Estimated by a model fitted to DFT

{"compound": "film of Ti2GaC(0001) (P63/mmc) on Ba3MgNb2O9(01-11) (P-3m1)", "method": "surrogate r2SCAN+rVV10", "remark": "this method failed a lab check: work of separation", "interfacial work of separation [J m⁻²]": 2.78}
{"compound": "film of Al(111) (Fm-3m) on NiF2(100) (P42/mnm)", "method": "surrogate r2SCAN+rVV10", "remark": "this method failed a lab check: work of separation", "interfacial work of separation [J m⁻²]": 0.57}
{"compound": "I4/mcm Mo5Si3(110) on Pm-3m LaSn3(110)", "method": "surrogate r2SCAN+rVV10", "interfacial work of separation [J m⁻²]": 2.61}
{"compound": "film of TaNi3(010) (Pmmn) on CdTe(110) (F-43m)", "method": "surrogate r2SCAN+rVV10", "remark": "this method failed a lab check: work of separation", "interfacial work of separation [J m⁻²]": 2.08}
{"compound": "film of Pt3Si(10-1) (C2/m) on CuGaSe2(110) (I-42d)", "method": "surrogate r2SCAN+rVV10", "remark": "this method failed a lab check: work of separation", "interfacial work of separation [J m⁻²]": 1.43}
{"compound": "Im-3m Li(110) on P63/mmc Tc(0001)", "method": "surrogate r2SCAN+rVV10", "interfacial work of separation [J m⁻²]": 2.3}
{"compound": "R-3m CuGaO2(01-12) on Fm-3m BaSe(100)", "method": "surrogate r2SCAN+rVV10", "interfacial work of separation [J m⁻²]": 0.6}
{"compound": "film of InTe(100) (Fm-3m) on Ta3Al2C(100) (P4132)", "method": "surrogate r2SCAN+rVV10", "interfacial work of separation [J m⁻²]": 1.94}
{"compound": "film of Ag(110) (Fm-3m) on Ni2In3(10-10) (P-3m1)", "method": "surrogate r2SCAN+rVV10", "interfacial work of separation [J m⁻²]": 2.02}
{"compound": "film of WSi2(001) (I4/mmm) on K2PtS2(001) (Immm)", "method": "surrogate r2SCAN+rVV10", "remark": "this method failed a lab check: work of separation", "interfacial work of separation [J m⁻²]": 0.35}
{"compound": "film of CoB(001) (Pnma) on Ag2ZnSnS4(103) (I-42m)", "method": "surrogate r2SCAN+rVV10", "remark": "this method failed a lab check: work of separation", "interfacial work of separation [J m⁻²]": 2.38}
{"compound": "film of CsCl(100) (Pm-3m) on IrAs3(100) (Im-3)", "method": "surrogate r2SCAN+rVV10", "interfacial work of separation [J m⁻²]": 0.33}